Surrogate-model predictions

ML-r²SCAN+rVV10 gives the Tl (0001)/La2O2Se (0001) interface (remark: this method failed a lab check: work of separation) a work of interfacial separation of 0.5 J m-2.
ML-r²SCAN+rVV10 gives the CaO2 (001)/OsSi (110) interface a work of interfacial separation of 4.5 J m-2.
ML-r²SCAN+rVV10 gives Pd(111) on YF3(001) (β-YF3 structure) (remark: this method failed a lab check: a work of adhesion's change between two substrates) a work of separation (WoS) of 0.7 J m-2.
ML-r²SCAN+rVV10 predicts that Zr(0001) on CoSi(110) (FeSi structure) (remark: this method has passed no lab check, and failed one on pairs that react) has a work of separation (WoS) of 3.9 J m-2.
ML-r²SCAN+rVV10 predicts that R-3m RbTmO2(10-14) on P-3m1 AgScSe2(10-10) has a work of interfacial separation of 0.6 J m-2.
ML-r²SCAN+rVV10 predicts that the FeBO3 (10-11)/PbBr2 (100) interface has a work of interfacial separation of 0.6 J m-2.
ML-r²SCAN+rVV10 predicts that the NiSi2 (110)/VIr3 (111) interface has a work of interfacial separation of 4.2 J m-2.
ML-r²SCAN+rVV10 predicts that the Mg2Si (111)/ZnTe (111)B interface has a work of interfacial separation of 1 J m-2.
ML-r²SCAN+rVV10 predicts that the ZrGe2 (001)/NdCd (110) interface has a work of interfacial separation of 2.1 J m-2.
ML-r²SCAN+rVV10 predicts that Pna21 ZnCl2(010) on I41/amd LuPO4(110) has a work of interfacial separation of 0.6 J m-2.
ML-r²SCAN+rVV10 gives the Pd16S7 (110)/TbTe (100) interface a work of interfacial separation of 2.1 J m-2.
ML-r²SCAN+rVV10 gives the IrO2 (100)/BaAg2 (011) interface a work of interfacial separation of 2.3 J m-2.
ML-r²SCAN+rVV10 predicts that C2221 Y3TaO7(010) on I41/a SrWO4(001) has a work of interfacial separation of 1.3 J m-2.
ML-r²SCAN+rVV10 gives the WC (11-20)/RbLaSe2 (0001) interface (remark: this method failed a lab check: work of separation) a work of interfacial separation of 0.3 J m-2.
ML-r²SCAN+rVV10 predicts that the RbHoS2 (0001)/LuVO4 (100) interface has a work of interfacial separation of 0.3 J m-2.
ML-r²SCAN+rVV10 predicts that P4/mmm CuAu(101) on Fm-3m KH(110) (remark: this method failed a lab check: work of separation) has a work of interfacial separation of 0.9 J m-2.